| Compound | Symmetry | Theory | Ionization energy [eV] |
|---|---|---|---|
| Tl6Mo2W8O29(010) slab | P-1, No. 2 | ML-r2SCAN+U | 4.7 |